# Values estimated by a neural network for known or invented materials

CdBiMnFeO6 in C2 | ML-r2SCAN+U | effective mass of holes 2.28 m₀
BaCd2S3 in No. 6 | ML-r²SCAN | effective mass of holes 1.11 m₀
LuSb24As7S48 in No. 8 | ML-r²SCAN | effective mass of holes 2.58 m₀
NaSm3SnS7 in No. 2 | ML-r²SCAN | effective mass of holes 1.64 m₀
LiCr5Si8O24 in No. 2 | ML-r2SCAN+rVV10 | effective mass of holes 16.3 m₀
C8H8Cl2CdN2S2 in No. 2 | ML-r2SCAN+rVV10 | effective mass of holes 5.6 m₀
Y17FeZr6O36 in No. 1 | ML-r²SCAN | effective mass of holes 15.5 m₀
BeTiO4 in C2/m | ML-r2SCAN+U | effective mass of holes 2.52 m₀
Ni3Cr10O18 in No. 147 | ML-r2SCAN+U | effective mass of holes 14.3 m₀
Rb2PtBrCl3 in No. 38 | ML-r2SCAN+rVV10 | effective mass of holes 6.4 m₀
ZrSi2O6 in No. 162 | ML-r²SCAN | effective mass of holes 1.95 m₀
PrMg3Si2P9 in No. 40 | ML-r²SCAN | effective mass of holes 0.99 m₀
NaLiCdO2 in P3m1 | ML-r²SCAN | effective mass of holes 2.40 m₀
Cs2TlScF6 in No. 225 | ML-r²SCAN | effective mass of holes 1.31 m₀
Sr2Ti7O16 in No. 148 | ML-r²SCAN | effective mass of holes 3.11 m₀
Hg3PuS2Cl6 in C2/m | ML-r2SCAN+rVV10 | effective mass of holes 2.70 m₀
TmAgW2O8 in No. 12 | ML-r²SCAN | effective mass of holes 4.1 m₀
TlAgSO4 in No. 173 | ML-r²SCAN | effective mass of holes 4.3 m₀
NaGaGeS4 in No. 82 | ML-r2SCAN+rVV10 | effective mass of holes 1.80 m₀
C4H12CuN2O4 in No. 14 | ML-r2SCAN+rVV10 | effective mass of holes 16.3 m₀
Ca3AsRuI5 in No. 214 | ML-r2SCAN+rVV10 | effective mass of holes 6.3 m₀
Ba3Ce3Fe4B6O28 in I222 | ML-r2SCAN+U | effective mass of holes 4.4 m₀
Sr2Li4CeHfTe4Se4 in No. 4 | ML-r²SCAN | effective mass of holes 1.12 m₀
CrSbS3 in No. 11 | ML-r²SCAN | effective mass of holes 0.78 m₀
SrIn2S4 in No. 91 | ML-r²SCAN | effective mass of holes 1.74 m₀
SeI3 in C2/m | ML-r2SCAN+rVV10 | effective mass of holes 1.15 m₀
AlNiMoF8 in C2/c | ML-r2SCAN+U | effective mass of holes 20.4 m₀
Mn3La(PO4)4 in No. 8 | ML-r2SCAN+U | effective mass of holes 4.2 m₀
PbLa4Ti4O15 in No. 165 | ML-r²SCAN | effective mass of holes 2.01 m₀
Ba4Ra2Cu6O15 in Pna21 | ML-r2SCAN+U | effective mass of holes 15.3 m₀
Ba3Sr3Sb2I6 in No. 4 | ML-r2SCAN+rVV10, without spin-orbit coupling, averaged at 300 K, over all directions | mean hole effective mass mh* 1.80 m₀
RaIn6Te10 in C2 | ML-r2SCAN+rVV10 | effective mass of holes 0.95 m₀